ML estimates for real and hypothetical materials:

crystal  symmetry  case  method  remark  result
SiO$_{2}$/HfO$_{2}$ (amorphous, oxide dipole layer with Pr/Ga = 75/25)  -  -  ML-r²SCAN  a learned potential made the glass; this method failed a lab check; the HfO2 is largely crystalline  threshold shift -0.49 V
glassy indium tungsten magnesium oxide (In$_{0.72}$W$_{0.19}$Mg$_{0.09}$O$_{1.74}$)  -  -  ML-r2SCAN+rVV10  a learned potential made the glass  Young's modulus 93 GPa
SrAlC$_{2}$  #12  -  ML-r²SCAN  -  formation energy -0.2 eV/atom
amorphous Ga21Ge79  -  -  an ML model of a learned potential  -  density 4.9 g/cm³
ZnSi$_{2}$NiO$_{6}$  #4  -  ML-r2SCANh  -  static dielectric constant 6.5
TaNb2Ru4W  Cm  -  ML-r²SCAN  -  plasma frequency 4.0 eV
LiBeAs  #194  (21-30) surface  ML-r²SCAN  -  surface energy 0.7 J/m2
tetragonal Ta$_{2}$Se(001) with a hexagonal BN(0001) overlayer  -  -  ML-r2SCAN+rVV10  this method failed a lab check  work of separation 0.4 J/m²